(SiO2)0.667(Ta2O5)0.213(Y2O3)0.12 glass by ML-hybrid DFT (HSE06) (remark: a learned potential made the glass) => predicted gap with tail states 5.14 eV
SrNiAg (Pnma), neutral Sr vacancy, Sr-rich by ML-DFT (r2SCAN) => formation energy 2.05 eV
Sr2AgB12As2P (P-1), calculated at 300 K by ML-DFT (r2SCAN) => isotopically pure lattice thermal conductivity 11.0 W/(m K)
BaMgAgSn2 (I-4m2) by ML-DFT (r2SCAN) => shear modulus 28.4 GPa
Pnma LaLuO3(100) on R-3m KLuS2(0001) by ML-r2SCAN+rVV10 with HSE06 band edges => valence offset (film less substrate) -3.02 eV
ZrS2 monolayer on a Re(10-10) electrode by ML-r2SCAN+rVV10 with HSE06 band edges (remark: this method failed a lab check) => electron barrier 0.69 eV
N56H44 glass (2.680 g/cc) by ML-r2SCAN+rVV10 (remark: a learned potential made the glass) => formation energy 0.00 eV/atom
YCu5SiGe (Immm) by ML-DFT (r2SCAN) => plasma frequency 5.15 eV
LuMg2Pd14Pt10 (Cmmm) by ML-DFT (r2SCAN) => plasma frequency 4.12 eV
In0.5Ga0.5As0.9375P0.0625/In0.0625Al0.9375As heterojunction (substrate: InAs(110)) by ML-HSE06 + SOC (remark: this method failed a lab check) => electron barrier from the first layer into the second 0.86 eV
Rb2Sr3LiSb3 (C2/c) by ML-r2SCAN+rVV10 (remark: without LO-TO splitting) => highest zone-center phonon frequency 280 cm-1
amorphous Al42As25La21Sr12 oxide by ML-DFT (r2SCAN) (remark: a learned potential made the glass) => formation energy -3.01 eV/atom